# Values estimated by a neural network for real and hypothetical materials (not calculations)

crystal	space group	system	method	remark	result
monolayer h-BN/niobium(100) interface	-	-	ML-r2SCAN+rVV10	-	unrelaxed work of separation 1.08 J/m²
Cd2SiS4	#121	-	ML-HSE06+D3	-	estimated band gap 3.35 eV
interface of La0.5Bi0.5Sc0.25Lu0.75O3 with potassium tantalate, pseudomorphic on Ba0.5Pb0.5TiO3(001)	-	-	an ML model of a dielectric-dependent hybrid + spin-orbit coupling	this method failed a lab check	electron barrier from the first layer into the second -1.23 eV
AlSiTe	#166	Mg interstitial	an ML model of the study of a defect (r2SCAN+rVV10, against HSE06's band edges)	further charges may be stable	defect's formation energy in mid-gap, under the growth that favours it 2.12 eV
Ga4Cd2Y3P2(0001) slab	#164	-	an ML model of the study of adsorption in HSE06+D4 (starting from r2SCAN's structures)	-	adsorption energy of S by HSE06+D4 -0.53 eV
interface of BaTixGe1−xO3 (x = 0.5) with BaxPb1−xSnO3 (x = 0.5), pseudomorphic on SrZr0.5Sn0.5O3(001)	-	-	an ML model of a dielectric-dependent hybrid + spin-orbit coupling	this method failed a lab check	electron barrier from the first layer into the second -1.07 eV
melt-quenched amorphous As27Sb14Se59	-	-	ML-r²SCAN	a learned potential made the glass	static dielectric constant 15.5
TmCoIn5	P4/mmm	-	ML-r²SCAN	-	plasma frequency 4.39 eV
AlScCa3Sb4(210) slab	#218	-	ML-r²SCAN	-	surface energy 0.67 J/m2
GaYGe	#194	neutral Y vacancy defect, Y-rich conditions	ML-r²SCAN	-	defect formation energy 2.47 eV
ScAl2Zn2Si2Rh(001) slab	#123	-	ML-r²SCAN	-	work function 4.23 eV
HgBr2	#164	-	ML-r2SCAN+rVV10	-	energy of formation -0.51 eV/atom
AlTi2GeSi2(010) slab	#38	-	ML-r²SCAN	-	surface energy 1.64 J/m2
melt-quenched amorphous Hf0.51Al0.29Ta0.12Ti0.08O1.915	-	-	ML-r2SCAN+rVV10	a learned potential made the glass	Young's modulus 143 GPa
indium monoselenide (0001) (P-6m2) on a tetragonal yttrium phosphate (100) substrate	-	-	ML-r2SCAN+rVV10 with HSE06 band edges	-	valence offset (film less substrate) 3.08 eV
Mo	#229	Cu as a dilute alloying solute	ML-r²SCAN	-	heat of solution from its element 1.12 eV